Read every value below as a machine-learned estimate of what the stated method would give, not as a calculation or measurement. Some random noise has been added.

Within the surrogate r2SCAN approximation, the interface segregation energy (lowest-energy interface site minus semiconductor bulk site) for Zn at a site normally held by Si at the interface between Sc5Si3 (Mn5Si3 type) and Si(111) (remark: an idealized interface) takes the value -1.5 eV.
Note on the first-neighbour pair formed by the Al-on-In substitution and the Ba-on-Zn substitution in InGaZnO4: complex binding energy (sum of the two neutral formation energies minus that of the neutral pair) with surrogate HSE06 is 0.8 eV.
For the 1NN complex of a single Cu adatom with Ta on the W sublattice in monolayer WS2, the binding energy (separated minus paired, all defects neutral) at the surrogate HSE06 level of theory is 2.19 eV.
Within the surrogate HSE06 approximation, the binding energy (cost of moving the two defects far apart, all species neutral) for the nearest-neighbour configuration of F substituting for Te and the Pd interstitial in CdTe (F-43m) takes the value 1.05 eV.
Note that the surrogate HSE06 defect-pair binding energy for B on the Si sublattice with Ni substituting for Si as its nearest neighbour in SiGe, ordered as zinc blende (the real alloy is random) (remark: all defects neutral) is 0.1 eV.
Estimated binding energy (energy released when two neutral defects form a neutral pair) for the first-neighbour pair formed by a single Br atom replacing Ge and Ca occupying one Ge site in SiGe (surrogate HSE06): 2.1 eV.
For reference, the surrogate HSE06 defect-defect binding energy for the Si_N substitutional defect and a single Cr interstitial on neighbouring sites in AlN (P63mc) (remark: all defects neutral) is 5.7 eV.
Turning to the YB2/Si(001) interface with the Sn_Si substitutional defect (remark: an idealized interface), the surrogate r2SCAN best-site segregation energy (interface minus semiconductor interior) amounts to about -0.7 eV.
